Surrogate-model predictions

## cubic silicon in Fd-3m, vacancy-assisted diffusion of substitutional Zn on Si sites, diamond-cubic, charge state +1
ML-hybrid DFT (HSE06) results
migration barrier: 1.27 eV

## cubic magnesium oxide in Fm-3m, I interstitial migration, rock-salt, charge state -1
ML-estimated hybrid DFT (HSE06) results
migration barrier: 1.74 eV

## hexagonal tungsten disulfide in P6<sub>3</sub>/mmc, Br interstitial migration, bulk 2H, charge state +1
estimated DFT (r2SCAN) results
migration barrier: 0.73 eV

## GaSb in F-43m, La migration by the vacancy mechanism, zinc-blende, on Ga's site, paired with a vacancy of Ga, charge +3
estimated DFT (r2SCAN) results
migration barrier: 2.06 eV

## tetragonal strontium titanate in I4/mcm, Bi interstitial migration, tetragonal, charge state +5
surrogate hybrid DFT (HSE06) results
migration barrier: 2.27 eV

## YOF in R-3m, As migration by the interstitial mechanism, rhombohedral, charge +1
estimated DFT (r2SCAN) results
migration barrier: 1.49 eV

## cubic zinc telluride in F-43m, Ta interstitial migration, zinc-blende, charge state 0
surrogate hybrid DFT (HSE06) results
migration barrier: 1.48 eV

## cubic gallium arsenide in F-43m, Co interstitial migration, zinc-blende, charge state +2
ML-estimated hybrid DFT (HSE06) results
migration barrier: 0.54 eV

## cubic boron arsenide in F-43m, Mo interstitial migration, zinc-blende, charge state +3
ML-estimated DFT (r2SCAN) results
migration barrier: 2.84 eV

## hexagonal zinc oxide in P6<sub>3</sub>mc, vacancy-assisted diffusion of substitutional La on Zn sites, wurtzite, charge state -1
ML-estimated DFT (r2SCAN) results
migration barrier: 1.61 eV

## rhombohedral alumina in R-3c, Pd interstitial migration, corundum, charge state +1
surrogate DFT (r2SCAN) results
migration barrier: 2.03 eV

## ZnS in F-43m, Y migration by the vacancy mechanism, zinc-blende, on Zn's site, paired with a vacancy of Zn, charge -1
ML-predicted hybrid DFT (HSE06) results
migration barrier: 1.54 eV

## tetragonal ordered In<sub>0.5</sub>Ga<sub>0.5</sub>As in P-4m2, Zn interstitial migration, ordered zinc-blende, charge state 0
ML-estimated DFT (r2SCAN) results
migration barrier: 0.57 eV

## Si3N4 in P63/m, I migration by the vacancy mechanism, β-phase, on N's site, paired with a vacancy of N, charge +3
surrogate hybrid DFT (HSE06) results
migration barrier: 4.94 eV

## cubic aluminum arsenide in F-43m, Ga interstitial migration, zinc-blende, charge state +3
ML-estimated DFT (r2SCAN) results
migration barrier: 1.21 eV

## GeO2 in P3121, H migration by the interstitial mechanism, α-quartz, charge -1
ML-estimated hybrid DFT (HSE06) results
migration barrier: 0.77 eV